# Estimates from a network trained on simulations for real and hypothetical materials

amorphous Hf60Ta34Al6 oxide / ML-r2SCAN+rVV10 (remark: a learned potential made the glass) / Young's modulus (Y): 130 GPa
Os (0001) on MgGa2O4 (001) / ML-r2SCAN+rVV10 with HSE06 band edges / Schottky barrier Φn: 1.78 eV
Ra3Rh2O6 [I4/mmm], (001) surface / an ML model of the study of adsorption in HSE06+D4 (starting from r2SCAN's structures) / ΔE_ads(H2O) at the HSE06-D4 level: -0.66 eV
CoSi2 (111)/rhombohedral MoS2 (0001) stack / ML-r2SCAN+rVV10 (remark: this method failed a lab check) / work of separation: 0.39 J m⁻²